Estimates for ideal, clean interfaces

{"compound": "Fd-3m LiGa(111)/P63/mmc Sr(0001)", "method": "ML-estimated r2SCAN+rVV10", "W_sep [J m⁻²]": 1.15}
{"compound": "C2/m Nb6C5(110) on Ibam Ba2ZnSb2(110)", "method": "ML-estimated r2SCAN+rVV10", "remark": "this method failed a lab check: work of separation", "W_sep [J m⁻²]": 1.54}
{"compound": "Pmmn CuTe(001)/C2/m CuAl(11-2)", "method": "ML-estimated r2SCAN+rVV10", "W_sep [J m⁻²]": 0.8}
{"compound": "I4/mcm AgAuF4(101) on I41/a SrZnF4(101)", "method": "ML-estimated r2SCAN+rVV10", "W_sep [J m⁻²]": 0.59}
{"compound": "Y(0001) bonded to scheelite-structured SrMoO4(001)", "method": "ML-estimated r2SCAN+rVV10", "remark": "this method failed a lab check: a work of adhesion's change between two substrates", "W_sep [J m⁻²]": 2.07}
{"compound": "Pm-3m ThRh3(100) on Pbca PdSe2(001)", "method": "ML-estimated r2SCAN+rVV10", "remark": "this method failed a lab check: work of separation", "W_sep [J m⁻²]": 2.6}
{"compound": "Pbcn FeAl3Si2(001) on P4/nmm SmSF(001)", "method": "ML-estimated r2SCAN+rVV10", "remark": "this method failed a lab check: work of separation", "W_sep [J m⁻²]": 1.43}
{"compound": "R-3m RbPrSe2(10-14)/Fm-3m PbSe(110)", "method": "ML-estimated r2SCAN+rVV10", "W_sep [J m⁻²]": 0.55}
{"compound": "CuZn(110) bonded to scheelite-structured PbWO4(101)", "method": "ML-estimated r2SCAN+rVV10", "remark": "this method failed a lab check: a work of adhesion's change between two substrates", "W_sep [J m⁻²]": 0.54}
{"compound": "P63/mmc Ti3AlC2(0001)/P-3m1 TiS2(0001)", "method": "ML-estimated r2SCAN+rVV10", "remark": "this method failed a lab check: work of separation", "W_sep [J m⁻²]": 3.56}
{"compound": "P63/mmc AuSn(10-10)/Pnma Cr3C(010)", "method": "ML-estimated r2SCAN+rVV10", "W_sep [J m⁻²]": 3.41}
{"compound": "I4/mmm CaO2(001) on P-62m CaP(10-10)", "method": "ML-estimated r2SCAN+rVV10", "W_sep [J m⁻²]": 2.09}
{"compound": "Fd-3m LaRu2(111) on Pnma LaRhO3(110)", "method": "ML-estimated r2SCAN+rVV10", "remark": "this method failed a lab check: work of separation", "W_sep [J m⁻²]": 3.6}
{"compound": "R-3m HgIn(10-14)/Fm-3m Cu(111)", "method": "ML-estimated r2SCAN+rVV10", "W_sep [J m⁻²]": 1.98}
{"compound": "P63/mmc Zr(0001) on P-6m2 MoC(11-20)", "method": "ML-estimated r2SCAN+rVV10", "W_sep [J m⁻²]": 4.75}
{"compound": "P41212 Ti5Si4(001)/P4/nmm TaMoN(001)", "method": "ML-estimated r2SCAN+rVV10", "W_sep [J m⁻²]": 2.4}
{"compound": "Zn(0001) bonded to B-terminated aluminium diboride-structured VB2(0001)", "method": "ML-estimated r2SCAN+rVV10", "remark": "this method has passed no lab check, and failed one on pairs that react", "W_sep [J m⁻²]": 1.79}
{"compound": "Fd-3m Si(110) on F-43m ZnTe(110)", "method": "ML-estimated r2SCAN+rVV10", "W_sep [J m⁻²]": 1.19}
{"compound": "Pm-3m AuZn(111)/Pnma SnS(100)", "method": "ML-estimated r2SCAN+rVV10", "remark": "this method failed a lab check: work of separation", "W_sep [J m⁻²]": 0.84}
{"compound": "Cu(111) bonded to scheelite-structured BaWO4(101)", "method": "ML-estimated r2SCAN+rVV10", "remark": "this method failed a lab check: a work of adhesion's change between two substrates", "W_sep [J m⁻²]": 0.5}
{"compound": "Ta(110) on ReB2(10−10) (rhenium diboride structure)", "method": "ML-estimated r2SCAN+rVV10", "remark": "this method has passed no lab check, and failed one on pairs that react", "W_sep [J m⁻²]": 5.98}
{"compound": "Pnma ZrPtGe(100)/P4/nmm ThOS(001)", "method": "ML-estimated r2SCAN+rVV10", "remark": "this method failed a lab check: work of separation", "W_sep [J m⁻²]": 1.9}
{"compound": "Pm-3m YMg(100)/P-4m2 CdZnTe2(001) [zincblende (100)]", "method": "ML-estimated r2SCAN+rVV10", "remark": "this method failed a lab check: work of separation", "W_sep [J m⁻²]": 1.92}
{"compound": "P4/mmm FePt(001) on P63/mmc La(0001)", "method": "ML-estimated r2SCAN+rVV10", "W_sep [J m⁻²]": 3.55}